Estimates, from a fitted model

# ML-estimated compression modulus [GPa]; ML-estimated enthalpy of formation from the elements [eV per atom]; ML-estimated atomic volume [Å³ per atom]
Mg2.97Pb0.03Sb0.995Bi0.995Te0.01, 43.2 -0.42 27
Nb₀.₀₄Ti₀.₉₆S₂, 45.5 -1.4 19.2
Cu0.1Fe2.9N1.08, 164 -0.08 10.4
Na2BeGeO4, 87 -2.4 11.3
CeIn₁.₆Cu₀.₄, 61 -0.54 26
Ga₂Pd, 112 -0.51 16.7
BaSi₃O₇, 101 -3.2 13.2
CoCl₂O₆, 23.1 -0.32 14.0